Estimates from a network trained on simulations for real and hypothetical materials:

With ML-r2SCAN meta-GGA, we obtain for an isolated Ti solute atom in Al a ΔH_sol (elemental solute reference) of -1.15 eV.
Calculations on GaP/In0.1875Ga0.8125As0.0625Sb0.9375 (substrate: AlAs0.25Sb0.75(001)) with ML-HSE06 + spin-orbit coupling (remark: this method failed a lab check) yield a valence band lineup (GaP measured from In0.1875Ga0.8125As0.0625Sb0.9375) of -0.59 eV.
Calculations on trigonal TiCrPbC (P-3m1) with ML-r2SCAN meta-GGA yield a shear modulus μ of 64 GPa.
Calculations on tetragonal KSbN2 (I41/amd) with ML-HSE06 hybrid DFT yield an estimated bandgap of 1.72 eV.
Calculations on monoclinic Ta2Mo3C4 (1 0 1) (C2/m) with ML-r2SCAN meta-GGA yield a workfunction of 4.00 eV.
With ML-r²SCAN with HSE06 band edges, we obtain for the β-Ga2O3(001)–Ni4B3 interface (remark: this method failed a lab check) an electron injection barrier of 0.56 eV.
With ML-HSE06 + spin-orbit coupling, we obtain for In0.5Ga0.5As0.25P0.75/InP0.5As0.5 (substrate: GaAs(001)) (remark: this method failed a lab check) a valence band lineup (In0.5Ga0.5As0.25P0.75 measured from InAs0.5P0.5) of -0.35 eV.
Calculations on MnPt(001) [P4/mmm] on top of BaZnO2(10-12) [P3121], lattice match 2 with ML-r²SCAN+rVV10 (remark: this method failed a lab check) yield an ideal work of separation of 2.08 J m-2.
With ML-r²SCAN+rVV10, we obtain for Fe(110) on top of Si-terminated A15-structured Mo3Si(110) (remark: this method failed a lab check) an ideal work of separation of 4.09 J m-2.
Calculations on trigonal CaGaTeO6 (10-11) (P-31c) with ML-r2SCAN meta-GGA yield a r²SCAN adsorption energy of CH3 of -0.71 eV.
Calculations on one barium and one calcium atom with their lattice sites swapped in tetragonal Ba4CaZr5O15 (I-42m) (charge: 0) with ML-r2SCAN meta-GGA yield a formation energy of a close antisite pair of 0.07 eV.
Calculations on the (001) surface of InCrO4Cl (C2/m) (from the bulk band edges) with ML-HSE06 hybrid DFT yield a valence band maximum below the vacuum level of 9.29 eV.
Calculations on Ba3Gd6Si6B2S27 (Cc) with ML-HSE06 with spin-orbit coupling where it matters, averaged at 300 K, over all directions yield an average hole effective mass (HSE06) of 6.0 m_e.
With ML-DD-RSH-CAM, we obtain for an I dopant on an O site (I_O) in tetragonal TiO2 (I41/amd) (remark: further charges may be stable) an ε(0/+) − Ev of 4.26 eV.
Calculations on a neutral O vacancy in Al12In8Au10Se18O27 (C2) (O-rich) with ML-r2SCAN meta-GGA yield an E_f of 3.41 eV.
Calculations on Ti9Se2(010) [Pbam] on top of NiCl2(0001) [R-3m] with ML-r²SCAN+rVV10 (remark: this method failed a lab check) yield an ideal work of separation of 0.70 J m-2.